Surrogate-model predictions

{"formula": "Ta₂N(101̄0) (P3̄1m)/YB₁₂(110) (Fm3̄m)", "xc": "ML-predicted r²SCAN+rVV10", "ideal work of separation (W_sep) [J/m^2]": 4.5}
{"formula": "ScAl₃(110) (Pm3̄m)/ZnSe(110) (F4̄3m)", "xc": "ML-predicted r²SCAN+rVV10", "remark": "this method failed a lab check: work of separation", "ideal work of separation (W_sep) [J/m^2]": 1.51}